Estimates for ideal, clean interfaces

Task: estimate the surrogate r²SCAN+rVV10 result for a film of double perovskite tricalcium tungstate (010) on orthorhombic lanthanum gallate (100).
Answer: ideal work of separation 2.67 J m⁻²

Task: estimate the surrogate r²SCAN+rVV10 result for a film of hexagonal magnesium diboride (0001) on trigonal CaMg2Sb2(0001) (remark: this method failed a lab check: work of separation).
Answer: ideal work of separation 1.69 J m⁻²

Q: What does surrogate r²SCAN+rVV10 give for a film of δ-TaNi3(010) on cubic LaPd3(110)?
A: The ideal work of separation is 4.02 J m⁻².

Task: estimate the surrogate r²SCAN+rVV10 result for a film of tetragonal Pt3Ge(101) on rhombohedral La4Ti3O12(0001) (remark: this method failed a lab check: work of separation).
Answer: ideal work of separation 1.29 J m⁻²

Task: estimate the surrogate r²SCAN+rVV10 result for a film of hexagonal ZrNi3(10-10) on hexagonal hafnium diboride (11-20).
Answer: ideal work of separation 4.91 J m⁻²

Q: What does surrogate r²SCAN+rVV10 give for the barium oxide (110)–rhodium(111) interface (remark: this method failed a lab check: a work of adhesion's change between two substrates)?
A: The ideal work of separation is 1.52 J m⁻².

Task: estimate the surrogate r²SCAN+rVV10 result for a film of hcp erbium(0001) on CsCl-type TiTc(110).
Answer: ideal work of separation 3.62 J m⁻²

Task: estimate the surrogate r²SCAN+rVV10 result for a film of body-centered cubic molybdenum(110) on trigonal Ti3O(0001).
Answer: ideal work of separation 5.58 J m⁻²